Output of a DFT surrogate for materials that may not exist.

We ran ML-r²SCAN on Ni2ZrS4 (space group I-4) (at 300 K) and found that its κ_lat is 4.9 W/m·K.

We ran ML-HSE on Ca3La4HgO8 (space group P2/c) and found that its sub-gap reflectivity R is 0.193.